- Li3NbO3 (space group P21/c), temperature: 300: ML-r²SCAN lattice contribution to the thermal conductivity at 300 K (directional average, single isotope per element, r2SCAN + BTE) 8.9 W/(m·K)
- Ac$_2$Y$_4$Ga$_3$N$_9$ (space group P2$_1$/c, monoclinic): ML-r²SCAN lattice contribution to the thermal conductivity at 300 K (directional average, single isotope per element, r2SCAN + BTE) 2.05 W/(m·K)
- C$_6$H$_{13}$NO$_3$ (space group P-1, triclinic): ML-r²SCAN lattice contribution to the thermal conductivity at 300 K (directional average, single isotope per element, r2SCAN + BTE) 1.76 W/(m·K)
- Bi$_2$OTe$_2$ (space group Cmc2$_1$, orthorhombic), calculated at 300 K: ML-r²SCAN+rVV10 κ$_L$ (isotopically pure) 1.07 W/(m·K)
- Sr$_2$IrSiSe$_6$ (space group P-1, triclinic): ML-r²SCAN+rVV10 lattice contribution to the thermal conductivity at 300 K (directional average, single isotope per element, r2SCAN + BTE) 0.89 W/(m·K)
- Li$_3$V$_4$O$_{12}$ (space group P-1, triclinic), temperature: 300: ML-r²SCAN lattice contribution to the thermal conductivity at 300 K (directional average, single isotope per element, r2SCAN + BTE) 2.21 W/(m·K)
- HfSn$_2$S$_4$ (space group Pnma, orthorhombic), calculated at 300 K: ML-r²SCAN+rVV10 κ$_L$ (isotopically pure) 1.19 W/(m·K)
- RbY$_{13}$PdSe$_9$O$_{15}$ (space group P-1, triclinic): ML-r²SCAN lattice contribution to the thermal conductivity at 300 K (directional average, single isotope per element, r2SCAN + BTE) 2.47 W/(m·K)
- Li5PS (space group P63/mmc), at 300 K: ML-r²SCAN κ$_L$ (isotopically pure) 3.13 W/(m·K)
- tetragonal KZn2InSe4 (space group #82), temperature: 300: ML-r²SCAN lattice contribution to the thermal conductivity at 300 K (directional average, single isotope per element, r2SCAN + BTE) 1.37 W/(m·K)
- K$_3$Ta$_3$Ag$_6$Te$_4$S$_8$ (space group P-3, trigonal), calculated at 300 K: ML-r²SCAN+rVV10 κ$_L$ (isotopically pure) 0.38 W/(m·K)
- Be$_3$Ga$_3$Si$_2$GeP$_9$ (space group Cc, monoclinic), calculated at 300 K: ML-r²SCAN+rVV10 κ$_L$ (isotopically pure) 49 W/(m·K)
- Ca3Cr(BO3)3 (space group R-3), at 300 K: ML-r²SCAN+U κ$_L$ (isotopically pure) 3.20 W/(m·K)
- Sr$_3$(LaO$_3$)As (space group P6$_3$/mmc, hexagonal): ML-r²SCAN lattice contribution to the thermal conductivity at 300 K (directional average, single isotope per element, r2SCAN + BTE) 2.97 W/(m·K)
- TlLaSe$_2$ (space group Fd-3m, cubic), temperature: 300: ML-r²SCAN+rVV10 lattice contribution to the thermal conductivity at 300 K (directional average, single isotope per element, r2SCAN + BTE) 1.20 W/(m·K)
- PbCa$_2$Si$_3$O$_9$(TeO$_3$) (space group P2$_1$3, cubic), temperature: 300: ML-r²SCAN lattice contribution to the thermal conductivity at 300 K (directional average, single isotope per element, r2SCAN + BTE) 1.44 W/(m·K)
- C3H8BrNPd (space group P21/c), temperature: 300: ML-r²SCAN lattice contribution to the thermal conductivity at 300 K (directional average, single isotope per element, r2SCAN + BTE) 1.32 W/(m·K)
- K$_2$ZrW$_3$O$_{12}$ (space group R-3m, rhombohedral): ML-r²SCAN+rVV10 lattice contribution to the thermal conductivity at 300 K (directional average, single isotope per element, r2SCAN + BTE) 1.85 W/(m·K)
- BiScTe$_3$ (space group R3m, rhombohedral), calculated at 300 K: ML-r²SCAN κ$_L$ (isotopically pure) 2.20 W/(m·K)
- P-Cu$_2$WS$_4$, calculated at 300 K: ML-r²SCAN+rVV10 κ$_L$ (isotopically pure) 7.1 W/(m·K)
- ScGaTe2As2Se3S (space group Cm), at 300 K: ML-r²SCAN+rVV10 κ$_L$ (isotopically pure) 2.18 W/(m·K)
- HgCaOTe (space group Pnma, orthorhombic), calculated at 300 K: ML-r²SCAN+rVV10 κ$_L$ (isotopically pure) 1.09 W/(m·K)
- In$_4$HfSe$_2$S$_6$ (space group R3m, rhombohedral), temperature: 300: ML-r²SCAN+rVV10 lattice contribution to the thermal conductivity at 300 K (directional average, single isotope per element, r2SCAN + BTE) 2.35 W/(m·K)
- ReO$_2$ (space group Pbca, orthorhombic), calculated at 300 K: ML-r²SCAN κ$_L$ (isotopically pure) 41 W/(m·K)
- Sr9CaMg2Te12 (space group Pmma), temperature: 300: ML-r²SCAN+rVV10 lattice contribution to the thermal conductivity at 300 K (directional average, single isotope per element, r2SCAN + BTE) 3.07 W/(m·K)
- Fe$_3$CO$_8$ (space group P2, monoclinic), calculated at 300 K: ML-r²SCAN+U κ$_L$ (isotopically pure) 4.5 W/(m·K)
- PbIn$_2$O$_4$ (space group Ama2, orthorhombic): ML-r²SCAN lattice contribution to the thermal conductivity at 300 K (directional average, single isotope per element, r2SCAN + BTE) 1.58 W/(m·K)
- Ba$_2$Pb (space group Pnma, orthorhombic): ML-r²SCAN+rVV10 lattice contribution to the thermal conductivity at 300 K (directional average, single isotope per element, r2SCAN + BTE) 0.69 W/(m·K)
- Ni$_2$As$_2$Se$_3$S$_3$ (space group Iba2, orthorhombic), calculated at 300 K: ML-r²SCAN+U κ$_L$ (isotopically pure) 3.17 W/(m·K)
- Mg$_2$CdAs$_2$ (space group Pbam, orthorhombic): ML-r²SCAN lattice contribution to the thermal conductivity at 300 K (directional average, single isotope per element, r2SCAN + BTE) 1.07 W/(m·K)
- Ti$_2$Nb$_3$Co$_4$CuGe$_5$ (space group I-4m2, tetragonal), temperature: 300: ML-r²SCAN lattice contribution to the thermal conductivity at 300 K (directional average, single isotope per element, r2SCAN + BTE) 20.8 W/(m·K)
- Sc2Ga3N5 (space group P2/m), temperature: 300: ML-r²SCAN lattice contribution to the thermal conductivity at 300 K (directional average, single isotope per element, r2SCAN + BTE) 22.2 W/(m·K)